MgMnVFeSi2 [Pnma, orthorhombic] was studied in ML-DFT (PBEsol), where its resistivity ρ at 300 K equals 95 uOhm cm. Within ML-r2SCAN+rVV10, a-TaAlSiBON (11.5 at.% Ta, 11.9 at.% Al, 8.7 at.% Si, 7.5 at.% B, 30.2 at.% O and 30.2 at.% N) (remark: a learned potential made the glass) is found to have a dens. of 5.2 g/cm³. KBaTeCl [P4/nmm, tetragonal] was studied in ML-r2SCAN+rVV10, where its modulus of rigidity equals 12 GPa. Within ML-r2SCAN meta-GGA, the (11-24) facet of HfSb [P63/mmc, hexagonal] is found to have a specific surface energy of 1.1 J/m^2. Y8BTe2Se2S3 [P3m1] was studied in ML-HSE06 hybrid DFT, where its estimated E_gap equals 0.0 eV. Within ML-r2SCAN with HSE06 band edges, the Rh2Sb–Cd2SeTe(001) interface (remark: this method failed a lab check) is found to have an electron injection barrier of 0.2 eV. Within ML-r2SCAN meta-GGA, Ca2ZrF8 [Pnma, orthorhombic] (remark: without LO-TO splitting) is found to have a highest Γ-point phonon frequency of 561 1/cm. Within ML-HSE06 hybrid DFT, Tb substituting for Hg in MgHgCd2Se4 [I-42m, tetragonal] (remark: further charges may be stable; 4f levels left out) is found to have a (+/0) charge transition level above the VBM of 1.6 eV. Li2Ca2MgAgAs4 [Pmmm] was studied in ML-r2SCAN meta-GGA, where its ΔHf equals -0.9 eV per atom. Within ML-r2SCAN meta-GGA, ZrNb3SnGeC2 [R3, rhombohedral] is found to have an unscreened plasma frequency of 3.6 eV. Ca(BrO3)2 [Fdd2, orthorhombic] was studied in ML-r2SCAN meta-GGA, where its hole effective mass mh* equals 8 mₑ. Within ML-r2SCAN+U and HSE06, RbVCr3F18 [Fmm2, orthorhombic] is found to have an ε∞ of 2.4. Y2TeO5 [Pnma] was studied in ML-r2SCAN+U and HSE06, where its static dielectric constant equals 16. Within ML-HSE06 with spin–orbit coupling, the junction between CdSe and AlP0.125As0.875 grown on InP(001) (remark: this method failed a lab check) is found to have a conduction band offset ΔEc (positive if lower in the first layer) of 0.8 eV. Within ML-DD-RSH-CAM, Mg substituting for Cu in kesterite CuZn2InS4 (remark: further charges may be stable) is found to have a (+/0) charge transition level above the VBM of 2.7 eV. Within ML-r2SCAN meta-GGA, Zr2CoAs [P21/m] is found to have a modulus of rigidity of 76 GPa. Within ML-r2SCAN meta-GGA, In6Co3Si13Au3 [Amm2] is found to have a modulus of rigidity of 45 GPa. Within ML-r2SCAN+U, Lu2NiHfO6 [P21/c, monoclinic] (temp. 300 K) is found to have a kL (no isotope scattering) of 4 W/(m·K). RbGaGe7P2 [P21/c, monoclinic] was studied in ML-r2SCAN meta-GGA, where its isotopically pure average lattice thermal conductivity at 300 K (r2SCAN, BTE) equals 5 W/(m·K). Ba(LaF4)F [Pmn21] was studied in ML-HSE06 hybrid DFT, where its ε∞ equals 2.5. a-Ga-Sb-S (19 at.% Sb and 10 at.% S, balance Ga) was studied in ML-HSE06 hybrid DFT (remark: a learned potential made the glass), where its estimated electronic band gap ignoring tail states equals 1.6 eV. a film of TiAl(101) on Mo2C(101) was studied in ML-r2SCAN+rVV10 (remark: this method failed a lab check), where its work of separation W_sep equals 4.2 J/m^2. Within ML-r2SCAN on a learned potential's paths, Ca vacancy diffusion in Ca2SiO4 [Pnma, orthorhombic] (ion charge: 2, path: the easiest) is found to have a migration energy barrier of 1.0 eV. Within ML-r2SCAN meta-GGA, C16H14O2 [P21, monoclinic] is found to have a high-frequency dielectric constant ε∞ (r2SCAN) of 3.1.